Learned estimates of DFT results (not simulated directly)

ML-G0W0 with spin-orbit coupling run on Ca2SiO4 (P-1) finished: estimated band gap = 7.46 eV
ML-r2SCAN run on glassy C19Co58Fe12Zr11 (remark: a learned potential made the glass) finished: formation energy per atom = 0.07 eV atom⁻¹
ML-r2SCAN run on K9Na3Pd4N4 (Pm-3m), (110) surface finished: surface energy σ = 0.27 J m⁻²
ML-r2SCAN+rVV10 run on KLiPuS3 (No. 63) finished: estimated band gap = 0.61 eV
ML-r2SCAN run on O6Sn2Ti(111) surface (No. 60) finished: surface energy σ = 1.41 J m⁻²
ML-r2SCAN+U run on MoO8Te2 (No. 1) finished: effective hole mass = 2.77 m0
ML-r2SCAN run on AgInO2 (silver indium oxide) (No. 33) finished: static εr = 12.6
ML-r2SCAN run on Zr2Cr4Ga3C3 (C2/c) finished: formation enthalpy = -0.41 eV atom⁻¹
ML-r2SCAN run on Si2O3 (silicon sesquioxide) (No. 155) finished: me* = 1.79 m0
ML-HSE06 run on Sb2Te2S (R-3m), Br on S's site (remark: further charges may be stable) finished: (0/+) thermodynamic transition level above the valence band edge = 0.46 eV
an ML model of the study of a defect (r2SCAN, against HSE06's band edges) run on Bi2SiO5 (bismuth metasilicate) (No. 36), Pb_Bi center (remark: further charges may be stable) finished: ΔHf of the defect at EF = E_VBM + Eg/2 in its most favorable growth limit = 0.32 eV
ML-r2SCAN run on NdIn5Fe (Cmcm) finished: intraband plasma frequency = 3.10 eV
ML-r2SCAN run on Os/ZnO(000-1) Schottky junction finished: specific interfacial energy = 2.90 J m⁻²
an ML model of the study of a defect (r2SCAN, against HSE06's band edges) run on Cd3O4Zn (No. 31), F_O center (remark: further charges may be stable) finished: ΔHf of the defect at EF = E_VBM + Eg/2 in its most favorable growth limit = -1.12 eV
ML-HSE06 with spin–orbit coupling run on AlSb0.3125As0.6875/In0.25Al0.375Ga0.375As heterojunction, coherently strained to (110)-oriented GaAs (remark: this method failed a lab check) finished: conduction-band offset (In0.25Al0.375Ga0.375As minus AlAs0.6875Sb0.3125) = 0.22 eV
an ML model of the study of adsorption in HSE06 (starting from r2SCAN+rVV10's structures) run on K2OsO4 (potassium osmate) (No. 55), (120) face finished: ΔE_S* (HSE06) = 0.24 eV
ML-r2SCAN+rVV10 with HSE06 band edges run on orthorhombic Rb2S5(001)/cubic PbTiO3(100) finished: valence-band offset (Rb2S5 minus PbTiO3) = 0.53 eV
an ML model of the study of a defect (r2SCAN+rVV10, against HSE06's band edges) run on MgO (magnesium oxide) (No. 181), As_i center (remark: further charges may be stable) finished: ΔHf of the defect at EF = E_VBM + Eg/2 in its most favorable growth limit = 6.45 eV
ML-r2SCAN run on GeHf2O11SnTi2 (No. 25) finished: formation enthalpy = -2.94 eV atom⁻¹
ML-r2SCAN run on beta-sodium bisulfate(10-2) surface, from the bulk band edges finished: ionisation energy = 7.80 eV
ML-r2SCAN+rVV10 with HSE06 band edges run on As(0001)/SnSe monolayer (remark: this method failed a lab check) finished: barrier height ΦBn = 1.03 eV
ML-r2SCAN run on La0.65Ga0.35O1.5 glass (remark: a learned potential made the glass) finished: zero-frequency dielectric constant = 21.0
ML-r2SCAN+rVV10 run on Si0.88Al0.12OxNy glass (N/(N+O) = 0.57) (remark: a learned potential made the glass) finished: formation energy per atom = -1.81 eV atom⁻¹
ML-HSE06 run on Ta5H11N3S (P21/c) finished: estimated band gap = 0.00 eV
ML-r2SCAN run on HfSn on β-Ga2O3(-201) finished: specific interfacial energy = -3.17 J m⁻²
ML-r2SCAN+rVV10 run on LaPuS4Tl2(001) surface (No. 10) finished: surface energy σ = 0.35 J m⁻²
ML-r2SCAN+rVV10 with HSE06 band edges run on ZrSiSe/PtTe2 monolayer (remark: this method failed a lab check) finished: barrier height ΦBn = 0.92 eV
ML-HSE06 with spin–orbit coupling run on InSb/Al0.75In0.25As heterojunction, coherently strained to (110)-oriented In0.1875Ga0.8125As (remark: this method failed a lab check) finished: valence-band offset (InSb minus In0.25Al0.75As) = 1.78 eV
ML-r2SCAN run on CeSn (No. 63) finished: estimated band gap = 0.00 eV
ML-r2SCAN run on RhV4(20-1) surface (No. 12) finished: vacuum work function = 3.91 eV
an ML model of a dielectric-dependent hybrid with spin–orbit coupling run on CaSnO3/Y0.5La0.5LuO3 heterojunction, coherently strained to (001)-oriented KTa0.75Sb0.25O3 (remark: this method failed a lab check) finished: valence-band offset (CaSnO3 minus La0.5Y0.5LuO3) = -1.38 eV
ML-r2SCAN+U run on As2Fe3Na5O10 (No. 1) (remark: without LO-TO splitting) finished: highest optical phonon frequency at Γ = 706 1/cm